# Predictions of a model fitted to DFT (not simulated directly)

We ran ML-r2SCAN, quasi-harmonic to first order on Y2PtGe in Amm2 and found that its r²SCAN orientation-averaged coefficient of linear thermal expansion at 300 K is 11.0 ppm/°C.
When SrCN2 in Pnnm is calculated with ML-DFT-r2SCAN, the direction-averaged coefficient of linear thermal expansion (CLTE) at 300 K is 12.3 ppm/°C.
We ran ML-r2SCAN, quasi-harmonic to first order on WY6O12 in R-3 and found that its r²SCAN orientation-averaged coefficient of linear thermal expansion at 300 K is 7.9 ppm/°C.
We ran ML-r2SCAN+U on V4MgO9 in P4/n and found that its direction-averaged coefficient of linear thermal expansion (CLTE) at 300 K is 12.8 ppm/°C.
When CdIn2TiO6 in R3 is calculated with ML-r2SCAN, quasi-harmonic to first order, the r²SCAN orientation-averaged coefficient of linear thermal expansion at 300 K is 7.2 ppm/°C.
When FeLaTeO6 in P6_322 is calculated with ML-r2SCAN, quasi-harmonic to first order, the r²SCAN orientation-averaged coefficient of linear thermal expansion at 300 K is 4.7 ppm/°C.
When InCsSe2 in I-42d is calculated with ML-DFT-r2SCAN, the direction-averaged coefficient of linear thermal expansion (CLTE) at 300 K is 19.5 ppm/°C.
When LaAlCu4Si2S8 in P21 is calculated with ML-DFT-r2SCAN, the direction-averaged coefficient of linear thermal expansion (CLTE) at 300 K is 10.6 ppm/°C.
When Fe2VB4 in P-1 is calculated with ML-r2SCAN, quasi-harmonic to first order, the r²SCAN orientation-averaged coefficient of linear thermal expansion at 300 K is 6.9 ppm/°C.
We ran ML-r2SCAN, quasi-harmonic to first order on NbScO4 in Cmmm and found that its r²SCAN orientation-averaged coefficient of linear thermal expansion at 300 K is 5.7 ppm/°C.
When B2Ir2O7 in Fd-3m is calculated with ML-DFT-r2SCAN, the direction-averaged coefficient of linear thermal expansion (CLTE) at 300 K is 4.6 ppm/°C.
When Mo3Zn3C in Fd-3m is calculated with ML-DFT-r2SCAN, the direction-averaged coefficient of linear thermal expansion (CLTE) at 300 K is 8.3 ppm/°C.
When Li2BaRe2Si3N8 in P63/mmc is calculated with ML-r2SCAN+rVV10, quasi-harmonic to first order, the r²SCAN orientation-averaged coefficient of linear thermal expansion at 300 K is 6.0 ppm/°C.
We ran ML-r2SCAN, quasi-harmonic to first order on IrSc6Ge2 in P-62m and found that its r²SCAN orientation-averaged coefficient of linear thermal expansion at 300 K is 11.4 ppm/°C.
We ran ML-r2SCAN+rVV10, quasi-harmonic to first order on Fr6K2RbV3O12 in R3m and found that its r²SCAN orientation-averaged coefficient of linear thermal expansion at 300 K is 20.9 ppm/°C.
When IrRh5V6 in Immm is calculated with ML-r2SCAN, quasi-harmonic to first order, the r²SCAN orientation-averaged coefficient of linear thermal expansion at 300 K is 8.6 ppm/°C.
When CuGa2AsSe2 in Cm is calculated with ML-r2SCAN+rVV10, quasi-harmonic to first order, the r²SCAN orientation-averaged coefficient of linear thermal expansion at 300 K is 8.0 ppm/°C.
When ordered LaSi0.5Sn0.5AsP2 in Pna2_1 is calculated with ML-r2SCAN+rVV10, the direction-averaged coefficient of linear thermal expansion (CLTE) at 300 K is 9.8 ppm/°C.
We ran ML-r2SCAN, quasi-harmonic to first order on Sr6CaCu6B22Rh27 in Pmmm and found that its r²SCAN orientation-averaged coefficient of linear thermal expansion at 300 K is 8.0 ppm/°C.
We ran ML-DFT-r2SCAN on Fe2VSn in Fm-3m and found that its direction-averaged coefficient of linear thermal expansion (CLTE) at 300 K is 12.6 ppm/°C.
We ran ML-r2SCAN, quasi-harmonic to first order on Pd3Ac3N4 in I-43d and found that its r²SCAN orientation-averaged coefficient of linear thermal expansion at 300 K is 12.2 ppm/°C.
When W2SeO3 in P-6m2 is calculated with ML-r2SCAN+rVV10, the direction-averaged coefficient of linear thermal expansion (CLTE) at 300 K is 5.8 ppm/°C.
When Be3PoS2 in P3m1 is calculated with ML-r2SCAN+rVV10, quasi-harmonic to first order, the r²SCAN orientation-averaged coefficient of linear thermal expansion at 300 K is 8.1 ppm/°C.
We ran ML-DFT-r2SCAN on V2Ba3O3S4 in P6_3 and found that its direction-averaged coefficient of linear thermal expansion (CLTE) at 300 K is 13.9 ppm/°C.
When Mn5Si3-type Y5Si3 is calculated with ML-DFT-r2SCAN, the direction-averaged coefficient of linear thermal expansion (CLTE) at 300 K is 9.6 ppm/°C.
When MnAg2Cl4 in Fd-3m is calculated with ML-r2SCAN+rVV10, quasi-harmonic to first order, the r²SCAN orientation-averaged coefficient of linear thermal expansion at 300 K is 18.0 ppm/°C.
When VCu2LiS4 in P-42m is calculated with ML-r2SCAN+rVV10, the direction-averaged coefficient of linear thermal expansion (CLTE) at 300 K is 14.8 ppm/°C.
We ran ML-r2SCAN, quasi-harmonic to first order on Co7Nb10CaSi11 in C2/m and found that its r²SCAN orientation-averaged coefficient of linear thermal expansion at 300 K is 7.2 ppm/°C.
When TaVRu2Sb2 in Pm is calculated with ML-r2SCAN, quasi-harmonic to first order, the r²SCAN orientation-averaged coefficient of linear thermal expansion at 300 K is 6.2 ppm/°C.
When BiAg3Ni4P4 in Pnma is calculated with ML-DFT-r2SCAN, the direction-averaged coefficient of linear thermal expansion (CLTE) at 300 K is 15.0 ppm/°C.
When ReMoHf2 in P1 is calculated with ML-r2SCAN, quasi-harmonic to first order, the r²SCAN orientation-averaged coefficient of linear thermal expansion at 300 K is 5.9 ppm/°C.
When TiZn2O4 in I4/mmm is calculated with ML-DFT-r2SCAN, the direction-averaged coefficient of linear thermal expansion (CLTE) at 300 K is 11.3 ppm/°C.